These calculated values have been blurred a little, so none is exact

approximate HSE06 run on monoclinic HfO2, Zr replacing a Hf atom beside substitutional Ta on the Hf sublattice finished: energy gain upon Ta_Hf(+1) + Zr_Hf(0) → Ta_Hf–Zr_Hf(+1) = 0.17 eV
approximate HSE06 run on bixbyite In2O3, nearest-neighbour pair of substitutional Sn on the In site and a vacant In site finished: binding energy at E_F = the conduction band's bottom = 0.95 eV
approximate HSE06 run on zinc-blende GaSb, Be_Ga-V_Sb pair (remark: the host may rearrange around Be_Ga–v_Sb(-2); v_Sb(-1) can rearrange into a lower defect; v_Sb can rearrange into a lower defect) finished: pair binding energy at total charge -2 = 0.2 eV
approximate HSE06 run on beta-Si3N4, Si_N substitutional defect immediately neighbouring O occupying one N site (remark: the host may rearrange around O_N(0)) finished: binding energy (positive if they attract) (O_N(0) + Si_N(-1) → O_N–Si_N(-1)) = 0.71 eV
approximate HSE06 run on silicon, complex of C on the Si sublattice and C occupying one Si site at nearest-neighbour separation finished: neutral binding energy = -2.04 eV
approximate HSE06 run on C (space group Fd-3m), complex of Mg occupying one C site and Mg occupying one C site at nearest-neighbour separation finished: binding energy with pair and constituents neutral = 2.73 eV
approximate HSE06 run on Si2N2O (space group Cmc21), O_N-V_Si complex (remark: O_N–v_Si can rearrange into a lower defect; v_Si can rearrange into a lower defect) finished: charge-conserving binding energy for O_N(+1) + v_Si(-1) → O_N–v_Si(0) = 3.3 eV
approximate HSE06 run on zircon-type HfSiO4, titanium substituting for hafnium beside nitrogen substituting for oxygen finished: energy lowering upon pairing, N_O(+1) + Ti_Hf(0) → N_O–Ti_Hf(+1) = 0.67 eV
approximate HSE06 run on α-quartz SiO2, one Li atom in an interstitial position adjacent to substitutional B on the Si site finished: binding energy (positive if they attract) (between neutral defects) = 6.67 eV
approximate HSE06 run on 4H-SiC, interstitial O with Ga at a site normally held by Si as its nearest neighbour finished: reaction energy gain for Ga_Si(0) + O_i(+1) → Ga_Si–O_i(+1) = 1.21 eV
approximate HSE06 run on alpha-CaF2, Na_Ca-Y_Ca complex finished: binding energy (positive if they attract) (Fermi level at the host's own trapped hole's level) = -0.23 eV
approximate HSE06 run on zinc-blende BAs, Si-on-B substitution next to interstitial H finished: binding energy (positive if they attract) (Si_B(+1) + H_i(-1) → Si_B–H_i(0)) = 1.14 eV
approximate HSE06 run on HfZrO4 (space group Pc), nearest-neighbor pair of Si substituting for Hf and N substituting for O, an ordered alloy (remark: N_O–Si_Hf(+7) may not be converged; the host may rearrange around N_O(+7); N_O(+7) may not be converged) finished: Fermi-level-dependent binding energy at the host's own trapped hole's level = 2.91 eV
approximate HSE06 run on 2H-MoS2, nearest-neighbour configuration of a vacant Mo site and an interstitial H atom finished: defect-pair binding energy for v_Mo(-2) + H_i(+1) → v_Mo–H_i(-1) = 2.1 eV
approximate HSE06 run on alpha-Al2O3, C on the Al sublattice next to the Al vacancy (remark: v_Al(+2) can rearrange into a lower defect; the host may rearrange around v_Al(+2); v_Al can rearrange into a lower defect) finished: stabilization energy of the pair in C_Al(+1) + v_Al(+2) → C_Al–v_Al(+3) = 0.72 eV
approximate HSE06 run on romarchite (SnO), K_Sn-H_i pair finished: charge-conserving binding energy for K_Sn(-1) + H_i(+1) → K_Sn–H_i(0) = 0.72 eV
approximate HSE06 run on germanium, nearest-neighbour configuration of N at a site normally held by Ge and N at a site normally held by Ge finished: equilibrium binding energy at mid-gap = 2.03 eV
approximate HSE06 run on wurtzite BeO (space group P63mc), B_Be-F_O pair (remark: B_Be–F_O can rearrange into a lower defect) finished: association energy for B_Be(-1) + F_O(+1) → B_Be–F_O(0) = 1.39 eV
approximate HSE06 run on monoclinic ZrO2, F substituting for O paired with a F_i interstitial (remark: F_O–F_i can rearrange into a lower defect; the host may rearrange around F_i(0); F_i can rearrange into a lower defect) finished: binding energy (positive if they attract) (F_O(+1) + F_i(0) → F_O–F_i(+1)) = -0.15 eV
approximate HSE06 run on B4 ZnO, S on O's site next to Sn on Zn's site finished: binding energy (positive if they attract) (Fermi level at the conduction band's bottom) = -0.24 eV
approximate HSE06 run on wurtzite AlN, Be on Al's site next to a vacancy of Al (remark: Be_Al–v_Al can rearrange into a lower defect; v_Al can rearrange into a lower defect) finished: pair binding energy at total charge -3 = -0.65 eV
approximate HSE06 run on wurtzite GaN (space group P63mc), H at an interstitial site and substitutional C on the N site on neighbouring sites (remark: the host may rearrange around C_N(+3)) finished: binding energy with the Fermi level at the valence band's top = 0.59 eV